{"compound": "BaRh6GeSb3", "space_group": "P-6m2", "method": "ML-r2SCAN", "light transmittance τ_v of a 10 nm layer [%]": 22}
{"compound": "Ti2MnFeRuCu", "space_group": "Pmm2, orthorhombic", "method": "ML-r2SCAN", "wavelength of the reflectance dip [nm]": 470}